Learned estimates of DFT results for known or invented materials (not simulated directly)

When monoclinic BaCa₃Ti₄Cl₂₄ (#15) is calculated with ML-r2SCAN+U+rVV10, the hole eff. mass is 7.7 m_0. When Cu diffusion via vacancies in monoclinic Cu₂(AsO₄)F (#15) (ion charge: 2, path: the easiest) is calculated with ML-r2SCAN on a learned potential's paths, the migration energy is 0.98 eV.